Predictions of a model fitted to DFT for known or invented materials

compound; symmetry; system; method; remark; result
(0 1 0)-oriented Ba3Co2P6Zn4 surface; Immm; -; ML-r2SCAN; -; surface energy 0.7 J/m²
amorphous Si0.85Mg0.15O1.44N0.27; -; -; ML-r2SCAN with HSE06's shift; "a learned potential made the glass; this method failed a lab check"; estimated Tauc gap 6.0 eV
(1 1 0)-oriented In2N11Ni6P3Sr surface; Cmc21; -; ML-r2SCAN; -; ionization energy 3.9 eV
tin (Sn); I41/amd; Rh at infinite dilution; ML-r2SCAN; -; heat of solution from its element -0.4 eV